Rough figures, taken from calculations and perturbed at random

According to approximate HSE06, the Hf_Al substitutional defect with the Zr-on-Al substitution as its nearest neighbour in alpha-Al2O3 (space group R-3c) has a transition level for 0/-1 relative to the VBM of 6.59 eV.
According to approximate HSE06, the B_C-V_C pair in 3C-SiC (space group F-43m) has a transition level above valence band (+1/0) of 2.41 eV.
According to approximate HSE06, the 1NN complex of the H interstitial with the H_i defect in polar orthorhombic HfO2 has a +2/0 level relative to the VBM of 3.51 eV.
According to approximate HSE06, substitutional Ta on the Sn site immediately neighbouring a vacant Sn site in tetragonal rutile SnO2 (remark: Ta_Sn–v_Sn can rearrange into a lower defect) has a -2/-3 thermodynamic level (from VBM) of 1.77 eV.
According to approximate HSE06, Be replacing an Al atom next to a Li atom occupying an Al site in wurtzite AlN (space group P63mc) has a transition level above valence band (0/-1) of 0.85 eV.
According to approximate HSE06, the O vacancy paired with the O vacancy in monoclinic ZrO2 (space group P21/c) has a +3/+2 ionization level above the VBM of 3.1 eV.
At the approximate HSE06 level, Li on Ga's site next to Sn on Ga's site in monoclinic Ga2O3 shows a 0/-1 level, VBM-referenced of 0.83 eV.
At the approximate HSE06 level, Sn on Ga's site next to interstitial F in wurtzite GaN (space group P63mc) shows a +1/0 level relative to the VBM of 0.43 eV.
According to approximate HSE06, N substituting for O paired with Sc substituting for Mg in MgO (space group Fm-3m) has a transition level above valence band (+1/0) of 1.47 eV.
At the approximate HSE06 level, In on Si's site next to interstitial Ni in diamond cubic Si (space group Fd-3m) shows a +1/0 ionization level above the VBM of -0.03 eV.
At the approximate HSE06 level, a nearest-neighbor pair of a missing N atom and substitutional Hf on the Si sublattice in β-Si3N4 shows a transition level above valence band (0/-1) of 3.28 eV.
According to approximate HSE06, Si on B's site next to interstitial H in c-BN has a transition level above valence band (+2/0) of 2.83 eV.
At the approximate HSE06 level, the carbon vacancy in diamond (C) shows an energy of the 0/-1 transition above the valence band top of 2.01 eV.
At the approximate HSE06 level, a vacant Cd site beside Ag on the Cd site in zinc-blende CdTe (space group F-43m) (remark: Ag_Cd–v_Cd can rearrange into a lower defect) shows a thermodynamic charge transition level (0/-1) from the valence band of 0.08 eV.
At the approximate HSE06 level, N on O's site in bixbyite In2O3 (space group Ia-3) (remark: N_O(+5) may not be converged) shows a transition level above valence band (+5/+4) of -0.36 eV.
At the approximate HSE06 level, a complex of the O vacancy and a vacant O site in rhombohedral LaAlO3 shows an energy of the +2/+1 transition above the valence band top of 3.55 eV.
At the approximate HSE06 level, a complex of gallium at a germanium site and a vacancy on the oxygen site in rutile GeO2 shows a +1/-1 ionization level above the VBM of 3 eV.
At the approximate HSE06 level, Ta on the Hf sublattice adjacent to substitutional Y on the Zr site in Hf0.5Zr0.5O2 in hafnia's polar orthorhombic form, with Hf and Zr in alternate (001) planes (remark: some electrons of Ta_Hf–Y_Zr(-3) may be the host's own) shows a location of ε(-1/-3) above the valence band edge of 5.27 eV.
According to approximate HSE06, an O interstitial beside Al at a Ga site in InGaZnO4 (space group P2/m) (an ordered alloy) has a thermodynamic charge transition level (+1/0) from the valence band of 0.72 eV.
At the approximate HSE06 level, N on S's site next to P on S's site in 2H-MoS2 (space group P63/mmc) (remark: N_S–P_S(-2) has its parts in two layers) shows a thermodynamic 0/-2 level above the valence band of 0.79 eV.
According to approximate HSE06, a vacant O site in wurtzite BeO has a +1/0 level relative to the VBM of 4.62 eV.
According to approximate HSE06, one C atom in place of a host Si atom adjacent to the C_Si substitutional defect in alpha-quartz SiO2 (space group P3221) (remark: the host may rearrange around C_Si–C_Si(-1); the host may rearrange around C_Si–C_Si(-2); some electrons of C_Si–C_Si(-2) may be the host's own) has a -1/-2 charge-state transition energy above the VBM of 6.79 eV.